Estimates, from a fitted model

For each compound: ML-estimated Young's modulus [GPa]; ML-estimated microhardness [GPa]; ML-estimated room-temperature thermal conductivity [W/m·K]; ML-estimated Debye characteristic temperature [K]; ML-estimated formation enthalpy per atom [eV per atom]
cubic TaAl (Fm-3m) is 229, 10, 26.6, 356, -0.29
Li3ZnBiAs2O9 is 95, 4.4, 1.61, 384, -1.81
Rb2ZnGe is 18.7, 1.0, 1.13, 146, -0.19
Hf0.3Ta0.7C0.94 is 499, 20, 36.9, 577, -0.88
BaHo2BeSe5 is 76, 3.3, 0.89, 237, -1.91
Li2Si3Ru2O11 is 151, 12, 5.1, 567, -2.36
V5MnB6 is 488, 23, 40.7, 912, -0.77
Zr4NbC4N is 433, 24, 25.5, 673, -1.19
Hf4Zr2WC7 is 439, 24, 16.9, 562, -0.95
hexagonal La2InNi9 (P6/mmm) is 145, 5.0, 15.9, 331, -0.28
HfTaV is 107, 4.1, 15.5, 198, -0.06
Fe4Sb2O9 is 164, 7.7, 5.2, 467, -1.61
BaSm2Fe2O7 is 183, 7.3, 3.51, 432, -2.90
cubic STaV (Im-3m) is 215, 7.0, 6.6, 358, -0.79
Ca5Sc6O14 is 186, 8, 4.03, 594, -3.67
Ti6V4B3O7 is 308, 13, 8.2, 653, -2.13